Machine-learning estimates for known or invented materials (not simulated directly):

compound  symmetry  functional  infrared intensity I_IR of the strongest IR-active phonon [km/mol]
MgCd2Se2S  C2  ML-r²SCAN  264